Estimates, from a fitted model

Columns: ML-estimated formation enthalpy [eV/atom]; ML-estimated melting point [K]; ML-estimated microhardness [GPa]; ML-estimated volume modulus [GPa]; ML-estimated Debye temperature [K]
Y3Rh2 (R-3) | -0.74 1404 3.3 81 205